Properties predicted by machine learning:

amorphous Ge₂₇Se₄₃Te₃₀ was studied in ML-r2SCAN+rVV10 (remark: a learned potential made the glass), where its Young's modulus (Y) equals 16.7 GPa.
triclinic C₁₇H₁₅NSbO₅S [P1̄, no. 2] was studied in ML-HSE06, where its estimated E_gap equals 3.09 eV.
A dilute solid solution of manganese in bcc Mo was studied in ML-r2SCAN, where its enthalpy of solution from the pure element equals 0.24 eV.
Within an ML model of the study of a defect (r2SCAN+rVV10, against HSE06's band edges), an O_Se center in orthorhombic ordered Cs₀.₅Li₀.₅LaSe₂ [Cmcm, no. 63] (remark: further charges may be stable) is found to have an E_form (mid-gap Fermi level, growth conditions favoring the defect) of 1.14 eV.
tricalcium tungstate (001) (P2₁/c) covered by RbTbSe₂(101̄1) (R3̄m) was studied in ML-r2SCAN+rVV10 with HSE06 band edges (remark: 4f levels left out), where its valence band lineup (RbTbSe₂ measured from Ca₃WO₆) equals 2.14 eV.
Within ML-r2SCAN, amorphous As₄₅Ge₁₇Te₃₈ (remark: a learned potential made the glass) is found to have a static dielectric constant ε0 of 20.0.
amorphous Si₀.₅Ta₀.₂₉Mg₀.₁₄Ti₀.₀₇O₂.₀₀₅ was studied in ML-r2SCAN (remark: a learned potential made the glass), where its ΔEf equals -2.94 eV/atom.
Within ML-HSE06+SOC, the Al₀.₄₃₇₅In₀.₅₆₂₅As/Zn₀.₅Cd₀.₅S₀.₁₂₅Se₀.₄₃₇₅Te₀.₄₃₇₅ interface on a (001) In₀.₈₁₂₅Al₀.₁₈₇₅P substrate (remark: this method failed a lab check) is found to have a valence band lineup (In₀.₅₆₂₅Al₀.₄₃₇₅As measured from Zn₀.₅Cd₀.₅S₀.₁₂₅Se₀.₄₃₇₅Te₀.₄₃₇₅) of 0.10 eV.
hexagonal Cs₃Ba₇SbBr₂₀ [P6̄2m, no. 189] was studied in ML-r2SCAN+rVV10, where its hole mass equals 10.7 m_0.
Within ML-r2SCAN, cubic ZnSbSe [P2₁3, no. 198] is found to have a ρ(300 K) of 70 uOhm cm.
amorphous SiTaTiOxNy (Si:Ta:Ti = 69:16:15, O:N = 61:39) was studied in ML-HSE06 (remark: a learned potential made the glass), where its estimated electronic band gap taking tail states into account equals 3.06 eV.
Within ML-r2SCAN+rVV10 with HSE06 band edges, calcium titanate (010) (Pnma) covered by Na₂PtO₂(011) (Immm), lattice match 4 is found to have a valence band lineup (Na₂PtO₂ measured from CaTiO₃) of 1.52 eV.
Within ML-r2SCAN+rVV10, NaLiGeW2S8 [P-1] is found to have a bulk modulus K of 21.8 GPa.
Within ML-r2SCAN, amorphous B₄₄Ni₇Zr₄₉ (remark: a learned potential made the glass) is found to have a mass per unit volume of 6.17 g/cm3.
an orthorhombic IrPdSi(112) slab [Pnma, no. 62] was studied in ML-r2SCAN, where its E_vac − EF equals 5.00 eV.
NaSbO3/NaTa0.25Sb0.75O3 on La0.5Y0.5ScO3(001) was studied in an ML model of a dielectric-dependent hybrid+SOC (remark: this method failed a lab check), where its valence band lineup (NaSbO₃ measured from NaTa₀.₂₅Sb₀.₇₅O₃) equals -0.06 eV.
orthorhombic CaFe₄CuO₈ [Pmmn, no. 59] was studied in ML-HSE06, where its ε_inf equals 4.99.
Within ML-r2SCAN+rVV10, a monoclinic CsInS₂(241̄) slab [C2/c, no. 15] is found to have an ionization energy of 5.09 eV.
P-3m1 CaZn2P2(0001) on I41/amd YVO4(100) was studied in ML-r2SCAN+rVV10 with HSE06 band edges, where its valence band lineup (CaZn₂P₂ measured from YVO₄) equals 3.96 eV.
a trigonal InZrSe₂(0001) slab [P3̄m1, no. 164] was studied in an ML model of the study of adsorption in HSE06+D4 (starting from r2SCAN+rVV10's structures), where its energy change on sulfur adsorption using the HSE06 hybrid functional with Grimme's D4 dispersion equals 0.06 eV.
Within ML-r2SCAN, amorphous In50Sn18Ge18W14 oxide (remark: a learned potential made the glass) is found to have a static dielectric constant ε0 of 14.2.
Within ML-r2SCAN with HSE06 band edges, a Hᵢ center in orthorhombic Cu₂CdGeSe₂S₂ [Fmm2, no. 42] (in the growth that favours it most) (remark: further charges may be stable) is found to have a defect formation energy at mid-gap of 1.52 eV.
the Al₀.₇₅Ga₀.₂₅As₀.₀₆₂₅Sb₀.₉₃₇₅/aluminum antimonide interface on a (110) InP substrate was studied in ML-HSE06+SOC (remark: this method failed a lab check), where its valence band lineup (Al₀.₇₅Ga₀.₂₅As₀.₀₆₂₅Sb₀.₉₃₇₅ measured from AlSb) equals 0.08 eV.
Within ML-r2SCAN+rVV10, platinum silicide (111) covered by scandium trialuminide (111) (remark: this method failed a lab check) is found to have a W_sep of 2.59 J/m2.
an orthorhombic BeMgS₂(010) slab [Pmc2₁, no. 26] (from the bulk band edges) was studied in ML-HSE06, where its ionization energy equals 7.03 eV.
A Nb_Ti center in orthorhombic TiO₂ [Pbca, no. 61] (in the growth that favours it most) was studied in ML-r2SCAN with HSE06 band edges (remark: further charges may be stable), where its defect formation energy at mid-gap equals -0.70 eV.
monoclinic Ba₂Na₂Se₃ [P2/m, no. 10] was studied in ML-r2SCAN and r2SCAN+rVV10, where its static relative permittivity equals 10.1.
Within ML-r2SCAN, a monoclinic GaNi₆SbN(100) slab [C2/m, no. 12] is found to have a surface energy σ of 1.23 J/m2.
Within ML-r2SCAN, a tetragonal Sb₂Ti₂O₇(201) slab [P4₁2₁2, no. 92] is found to have an ionization energy of 6.38 eV.
niobium digermanide/beryllium telluride (001) was studied in ML-r2SCAN with HSE06 band edges (remark: this method failed a lab check), where its Schottky barrier Φn equals 1.85 eV.
amorphous B₁₇N₃₉Pt₄₄ (2.576 g/cc) was studied in ML-r2SCAN+rVV10 (remark: a learned potential made the glass), where its Young's modulus (Y) equals 173 GPa.
Within ML-r2SCAN+rVV10, tetragonal ThP₂O₆ [P4₂/m, no. 84] (at 300 K) is found to have a monoisotopic lattice thermal conductivity of 4.5 W/mK.